Formula & Method & Remark & Electron barrier [eV] \\
\hline
Fm-3m K$_{2}$Te(110) with a P-31m Ta$_{2}$N(0001) overlayer, coincidence cell 3 & ML-r2SCAN+rVV10 with HSE06 band edges & this method failed a lab check & 0.22 \\